## C21H14BrFO2S in P-1
ML-HSE06 results
predicted band gap: 3.48 eV

## RaCr2S4 in Imma
ML-HSE06 results
predicted band gap: 1.85 eV

## KGaCo4 in Pnma
ML-HSE06 results
predicted band gap: 0.00 eV

## ZrV2O6 in P21/c
ML-HSE06 results
predicted band gap: 2.29 eV

## Rb2CoNp3O12 in C2/m
ML-HSE06 results
predicted band gap: 2.41 eV

## Cs4SnSiO6 in Cm
ML-HSE06 results
predicted band gap: 4.45 eV

## SbSe2 in P-3m1
ML-HSE06 results
predicted band gap: 0.00 eV

## Mg2Mn3Zn4Te9 in Cc
ML-HSE06 results
predicted band gap: 2.67 eV

## Cd3PF2Br in P21/m
ML-HSE06 results
predicted band gap: 1.93 eV

## CsInTe2 in R-3m
ML-HSE06 results
predicted band gap: 0.94 eV

## Ag3(AsF6)F2 in C222
ML-HSE06 results
predicted band gap: 2.97 eV

## HfTa3AlSnH4 in P4/nmm
ML-HSE06 results
predicted band gap: 0.00 eV